Crystal	Method	Remark	Static relative permittivity
melt-quenched amorphous Ta0.75Hf0.25O1.73N0.43	ML-r²SCAN	a learned potential made the glass	21.8
melt-quenched amorphous Si77H12C7N4 (2.295 g/cc)	ML-r²SCAN	a learned potential made the glass	16.0
melt-quenched amorphous Ge37Te21S42 (at.%)	ML-r²SCAN	a learned potential made the glass	12.3
amorphous Si75B18Fe7 oxynitride with 23% N	ML-r²SCAN	a learned potential made the glass	4.89
melt-quenched amorphous HfO2–Al2O3–SrO–ZrO2 (82.1 mol% HfO2, 5.3 mol% Al2O3, 7.4 mol% SrO, 5.3 mol% ZrO2)	ML-r²SCAN	a learned potential made the glass	17.8
amorphous Bi55Si45 oxide	ML-r²SCAN	a learned potential made the glass	15.1
melt-quenched amorphous Ge60Se30Sb10	ML-r²SCAN	a learned potential made the glass	23.8
melt-quenched amorphous (ZrO2)0.689(Al2O3)0.111(SiO2)0.156(HfO2)0.044	ML-r²SCAN	a learned potential made the glass	17.1
melt-quenched amorphous In17Te27Se30S26 (at.%)	ML-r²SCAN	a learned potential made the glass	21.9
amorphous Y41La33Al26 oxide	ML-r²SCAN	a learned potential made the glass	18.7
melt-quenched amorphous Hf0.96Al0.04O0.81N0.78	ML-r²SCAN	a learned potential made the glass	24.5
melt-quenched amorphous Ga2O3–MgO (65.3 mol% Ga2O3, 34.7 mol% MgO)	ML-r²SCAN	a learned potential made the glass	10.9
melt-quenched amorphous Ge3Si10Se87 (at.%)	ML-r²SCAN	a learned potential made the glass	7.28
melt-quenched amorphous (Ta2O5)0.578(La2O3)0.257(SrO)0.165	ML-r²SCAN	a learned potential made the glass	19.0
melt-quenched amorphous ZrO2–SiO2 (52 mol% ZrO2, 48 mol% SiO2)	ML-r²SCAN	a learned potential made the glass	11.2
melt-quenched amorphous (Y2O3)0.408(TiO2)0.592	ML-r²SCAN	a learned potential made the glass	22.0
amorphous W43Mo29Sr28 oxide	ML-r²SCAN	a learned potential made the glass	10.1
melt-quenched amorphous As12Te20Se68 (at.%)	ML-r²SCAN	a learned potential made the glass	14.8
melt-quenched amorphous As33Se50S17 (at.%)	ML-r²SCAN	a learned potential made the glass	10.1
melt-quenched amorphous (Y2O3)0.288(ZrO2)0.485(Al2O3)0.227	ML-r²SCAN	a learned potential made the glass	17.5
amorphous Ni82Ti18 oxide	ML-r²SCAN	a learned potential made the glass	15.3
melt-quenched amorphous Ge9Si7As28Se56 (at.%)	ML-r²SCAN	a learned potential made the glass	9.2
a-Ti39Lu31Ge30 (at.%)	ML-r²SCAN	a learned potential made the glass	16.9
amorphous As27Zr13Te60	ML-r²SCAN	a learned potential made the glass	24.4